Machine-learning estimates, not calculations

[estimated HSE06] monoclinic ZrO2 (space group P21/c), 1NN complex of Mn at an interstitial site with a single Be interstitial (remark: shallow levels aren't counted): thermodynamic +4/+3 level above the valence band = 2.2 eV
[ML-r2SCAN] Al2O3 (space group C2/m), +5 state of interstitial Nb, θ-phase: long-range migration barrier = 2.14 eV
[surrogate HSE06] 3C-GaP, Cd_Ga-Zr_Ga complex: pair binding energy for a Fermi level at mid-gap = 0.44 eV
[ML-estimated r²SCAN] zircon-type HfSiO4, interstitial vanadium diffusion, neutral charge state: migration barrier = 0.79 eV
[ML-predicted HSE06] zinc-blende ZnSe (space group F-43m), As_Zn-Zr_Zn pair: binding energy of the complex formed via As_Zn(-1) + Zr_Zn(+2) → As_Zn–Zr_Zn(+1) = 1.06 eV
[surrogate HSE06] diamond cubic Si, Cu_i-O_i complex: binding energy (attraction positive) for Cu_i(0) + O_i(0) → Cu_i–O_i(0) = 0.24 eV
[surrogate HSE06] LiTaO3 (space group R3c), vacancy-mediated bromine diffusion, rhombohedral, on O's site, paired with a vacancy of O, charge +3: migration barrier = 2.43 eV
[ML-estimated HSE06] α-quartz SiO2, Ca_Si substitution paired with a vacant oxygen site (remark: shallow levels aren't counted): transition level above valence band (+2/+1) = 0.88 eV
[ML-estimated HSE06] monoclinic HfO2 (space group P21/c), Be_Hf substitutional defect in the first coordination shell of a single Ti atom replacing Hf: binding energy evaluated at the conduction band's bottom = -0.53 eV
[ML-r2SCAN] zinc-blende GaAs, Pd(i)(+1): long-range migration barrier = 0.25 eV
[surrogate r2SCAN] Si2N2O (space group Cmc21), interstitial I diffusion, orthorhombic, charge +1: migration barrier = 0.75 eV
[ML-estimated r2SCAN] SnO2 (space group P42/mnm), Cr interstitial [+4], rutile: migration enthalpy = 1.24 eV
[ML-HSE06] wurtzite GaN (space group P63mc), complex of substitutional Cl on the N sublattice and a Cu interstitial: binding energy with pair and constituents neutral = 1.25 eV
[surrogate HSE06] crystalline InGaZnO4, with Ga and Zn ordered in rows, Mn_In-V_In pair (remark: shallow levels aren't counted): transition level above valence band (+2/+1) = 0.21 eV
[ML-estimated r2SCAN] BAs (space group F-43m), Ti in interstitial configuration carrying total charge +2, zinc-blende: energy barrier for diffusion (excluding formation) = 2.65 eV
[estimated HSE06] tetragonal SrTiO3 (space group I4/mcm), first-neighbour pair formed by Ta substituting for Ti and Fe at a site normally held by Ti: binding energy (positive if they attract) (Fermi level at mid-gap) = -0.01 eV
[estimated r2SCAN] AlN (space group P63mc), As migration by the interstitial mechanism, wurtzite, charge +1: migration barrier = 1.17 eV
[surrogate HSE06] wurtzite BeO (space group P63mc), nearest-neighbour pair of the N_i defect and the Cu_Be substitutional defect (remark: shallow levels aren't counted): (+2/+1) level measured from the valence band maximum = 1.17 eV
[estimated HSE06] In0.5Ga0.5As, with In and Ga in alternate (001) planes (the real alloy is mostly random), Ag substituting for In next to substitutional B on the Ga sublattice: binding energy at E_F = mid-gap = 0.06 eV
[estimated HSE06] zinc-blende InP (space group F-43m), Mo_In-V_In complex: stabilization energy of the pair in Mo_In(+1) + v_In(0) → Mo_In–v_In(+1) = 1.24 eV
[surrogate HSE06] HfZrO4 (space group Pc), Ti in place of one Hf atom next to a Be_i interstitial, an ordered alloy: energy lowering upon pairing, Ti_Hf(0) + Be_i(+2) → Ti_Hf–Be_i(+2) = 0.48 eV
[ML-predicted HSE06] 4H-SiC, complex of a Cl atom occupying a C site and interstitial Cl: binding energy of the +1 complex = 1.87 eV
[ML-HSE06] hexagonal La2O3, complex of a single Si atom replacing La and Br substituting for O at nearest-neighbour separation: pair binding energy at total charge 0 = 1.23 eV
[estimated HSE06] cuprite Cu2O, nearest-neighbor pair of a Ni_i interstitial and Te substituting for O: charge-conserving binding energy for Te_O(0) + Ni_i(+2) → Te_O–Ni_i(+2) = 0.37 eV